Machine-learning estimates, not calculations

When RbHoS2 (0001) [R-3m] deposited on RbNdS2 (0001) [R-3m] is calculated with surrogate r2SCAN+rVV10, the ideal work of separation (W_sep) is 1.2 J/m².

When N-terminated antiperovskite-structured Ti3AlN (111) with a Ba (110) overlayer is calculated with surrogate r2SCAN+rVV10 (remark: this method has passed no lab check, and failed one on pairs that react), the separation work is 1.82 J/m².

When F-43m ZnS(100) on P63mc ZnO(10-10) is calculated with surrogate r2SCAN+rVV10, the ideal work of separation (W_sep) is 1.21 J/m².

We ran surrogate r2SCAN+rVV10 on Hf5Si3 (0001) [P63/mcm] deposited on LaNi2 (111) [Fd-3m] and found that its ideal work of separation (W_sep) is 3.39 J/m².